Properties predicted by machine learning for materials that may not exist (not first-principles results).

Compound; Symmetry; System; Functional; Activation energy for migration [eV]
SnHgAg2S4; Pmn21; Ag_i diffusion, ion charge: 1, path: the easiest; ML-r2SCAN on a learned potential's paths; 0.18
Hf2Ca9Sr17As6P20; Pbca; calcium vacancy (V_Ca) diffusion, ion charge: 2, path: the easiest; ML-HSE06 on a learned potential's paths; 1.31
Bi8In8Er3P6; P63/mmc; erbium vacancy (V_Er) diffusion, path: the easiest; ML-r2SCAN+rVV10 on a learned potential's paths; 2.55
NbTmLaBO7; R3c; lanthanum vacancy (V_La) diffusion, ion charge: 3, path: the easiest; ML-r2SCAN+U on a learned potential's paths; 2.91
Er3Ni4Nb; P4/mmm; Ni migration by the interstitial mechanism, path: the easiest; ML-r2SCAN on a learned potential's paths; 0.41
TaCu3TeO3; R3m; copper vacancy (V_Cu) diffusion, ion charge: 1, path: the easiest; ML-r2SCAN on a learned potential's paths; 0.46
VNbNiO6; C2/m; Ni_i diffusion, ion charge: 2, path: the easiest; ML-HSE06 on a learned potential's paths; 1.55
TiGa2HgAs4; I-42m; Hg_i diffusion, ion charge: 2, path: the easiest; ML-HSE06 on a learned potential's paths; 0.41